Estimates for ideal, clean interfaces

crystal, method, remark, work of separation W_sep [J/m^2]
hexagonal Os (0001)/orthorhombic CuSbS2 (001) interface, ML-r2SCAN+rVV10, this method failed a lab check: work of separation, 2.19
orthorhombic InS (101)/cubic CuI (110) interface, ML-r2SCAN+rVV10, -, 0.37
W (111) [Im-3m]/hexagonal C (0001) interface, ML-r2SCAN+rVV10, -, 0.99
orthorhombic ScAlN2 (010) [wurtzite (10-10)]/cubic BeS (100) interface, ML-r2SCAN+rVV10, -, 2.68
tetragonal Hf5Te4 (110)/orthorhombic ScGe2 (010) interface, ML-r2SCAN+rVV10, -, 1.52
rhombohedral BaTiF6 (10-10)/orthorhombic FeAs2 (010) interface, ML-r2SCAN+rVV10, -, 0.25
P63/mcm Sc5Ge3(0001) on R-3c Al2O3(0001), ML-r2SCAN+rVV10, this method failed a lab check: work of separation, 2.4
tetragonal YB4 (100)/hexagonal MoS2 (0001) interface, ML-r2SCAN+rVV10, this method failed a lab check: work of separation, 0.95
tetragonal Nb3B2 (110)/cubic TaIr3 (110) interface, ML-r2SCAN+rVV10, -, 5.46
cubic PdAs2 (100)/tetragonal NbRu (101) interface, ML-r2SCAN+rVV10, -, 3.2
rhombohedral Y2C (0001)/tetragonal CoSn2 (100) interface, ML-r2SCAN+rVV10, -, 2.35
tetragonal MgF2 (100)/orthorhombic Zn2PN3 (100) interface, ML-r2SCAN+rVV10, -, 0.37
cubic Cs (100)/cubic La (100) interface, ML-r2SCAN+rVV10, -, 0.36
Pm-3m YMg(110) on Fm-3m BaF2(110), ML-r2SCAN+rVV10, this method failed a lab check: work of separation, 0.76
tetragonal CuMnAs (100)/tetragonal YSi2 (103) interface, ML-r2SCAN+rVV10, -, 2
R-3m RbHoO2(0001) on P63/mmc MoSe2(0001), ML-r2SCAN+rVV10, -, 0.34